ZnHg4S5 (space group P3m1, No. 156) | ML-r2SCAN+rVV10 | effective hole mass 0.95 m0
amorphous In47Sn34Al13Zn6 oxide | ML-r2SCAN+rVV10 (remark: a learned potential made the glass) | mass density ρm 6.35 g/cm3
CaGaAlO5 (space group C2/c, No. 15) | ML-r2SCAN | electron effective mass 0.98 m0
Nb3Ge on ZnO(0001) | ML-r2SCAN with HSE06 band edges (remark: this method failed a lab check) | Schottky barrier Φn -0.58 eV
P-6m2 WN(0001) on Pm-3m BaSnO3(100) | ML-r2SCAN+rVV10 (remark: this method failed a lab check) | work of interfacial separation 3.32 J/m^2
silicon magnesium oxynitride glass (Si0.89Mg0.11O1.725N0.11) | ML-r2SCAN (remark: a learned potential made the glass) | formation energy E_f -2.77 eV/atom
Cs2YTlZnICl7 (space group Cm, No. 8) | ML-r2SCAN+rVV10 | effective hole mass 1.81 m0
BaAgScSeS2 (space group Cmcm), at 300 K | ML-r2SCAN+rVV10 | isotopically pure lattice thermal conductivity 1.90 W/m·K